Surrogate-model predictions

GaP, complex of the chromium interstitial and indium incorporated on the gallium sublattice
functional: surrogate HSE
binding energy (positive if they attract) (In_Ga(0) + Cr_i(+2) → In_Ga–Cr_i(+2)): 0.08 eV

beta-Ga2O3, complex of the lithium interstitial and indium incorporated on the gallium sublattice
functional: estimated HSE
binding energy (positive if they attract) (between neutral defects): 0.03 eV